Machine-learning estimates, not calculations

Formula & Symmetry & Case & Method & Result \\
\hline
α-quartz SiO2 & - & diffusing N interstitials in charge state 0 & surrogate HSE06 & diffusion barrier 1.39 eV \\
Sc2O3 & - & Mn in interstitial configuration in charge state +1, bixbyite & ML-r2SCAN & migration barrier 1.09 eV \\
θ-Al2O3 & - & interstitial N atoms carrying total charge +1 & estimated r2SCAN & long-range migration barrier 1.56 eV \\
Si2N2O & - & interstitial Pd in charge state +2, orthorhombic & ML-estimated r2SCAN & migration barrier 0.67 eV \\
SiC & P63mc & Mn_i^0, 4H & ML-r2SCAN & long-range migration barrier 2.53 eV \\
Ga2O3 & C2/m & Te migration by the vacancy mechanism, β-phase, on O's site, paired with a vacancy of O, charge +2 & estimated HSE06 & hopping barrier for long-range diffusion 2.7 eV \\
GaAs & - & interstitial C, q = -1, zinc-blende & ML-estimated r2SCAN & kinetic barrier to long-range diffusion 0.9 eV \\
MgO & - & Sr_Mg with a neighbouring V_Mg in the -2 charge state, rock-salt & estimated r2SCAN & migration enthalpy 2.49 eV \\
GaP & F-43m & Be_i carrying total charge +2, zinc-blende & ML-r2SCAN & migration barrier 0.73 eV \\
monoclinic ZrO2 & - & Zn on interstitial sites in charge state 0 & ML-HSE06 & hopping barrier for long-range diffusion 2.14 eV \\
zinc-blende ZnSe & - & Zn-site Hf with an adjacent Zn vacancy [-2] & surrogate HSE06 & migration enthalpy 1.8 eV \\
Ge & Fd-3m & interstitial Cr atoms [0], diamond-cubic & ML-HSE06 & migration barrier 0.61 eV \\
YF3 & Pnma & migration of interstitial palladium, orthorhombic, charge +2 & estimated r2SCAN & activation energy for migration 1.77 eV \\
SrTiO3 & I4/mcm & interstitial Ni atoms with charge +3, tetragonal & estimated HSE06 & energy barrier for diffusion (excluding formation) 2.19 eV \\
TiC & - & interstitially diffusing He, rock-salt & ML-r2SCAN & migration barrier 0.97 eV \\
BAs & - & Re_int with charge +3, zinc-blende & ML-estimated r2SCAN & activation energy for migration 2.46 eV \\
CoSi2 & Fm-3m & Ca_Si-V_Si pair, fluorite-type & ML-estimated r2SCAN & diffusion barrier 2.27 eV \\
bixbyite In2O3 & - & +3 state of mobile interstitial Mo & ML-r2SCAN & migration barrier 1.76 eV \\
HfO2 & P21/c & migration of interstitial Al, monoclinic, charge +1 & ML-predicted r2SCAN & long-range migration barrier 2.54 eV \\
Si & - & Al_i^+3, diamond-cubic & surrogate HSE06 & hopping barrier for long-range diffusion 1.06 eV \\
zinc-blende CdTe & - & Pt(i)(+2) & ML-r2SCAN & long-range migration barrier 0.78 eV \\
orthorhombic NiSi & - & Ba(Si) diffusing via V(Si) & ML-estimated r2SCAN & migration enthalpy 2.23 eV \\
GaSb & - & Ga-site Mn with an adjacent Ga vacancy [0], zinc-blende & ML-HSE06 & hopping barrier for long-range diffusion 1.38 eV \\
BeO & P63mc & migration of interstitial Br, wurtzite, charge -1 & estimated r2SCAN & long-range migration barrier 1.82 eV \\